Output of a DFT surrogate for materials that may not exist (not first-principles results)

crystal  symmetry  functional  result
GeO5Sm2  Cmcm, no. 63  ML-DFT (PBEsol)  electronic permittivity 4.01
Cs2Cu9Pr12S14  P-3m1, no. 164  ML-r2SCAN+rVV10  bulk modulus 61 GPa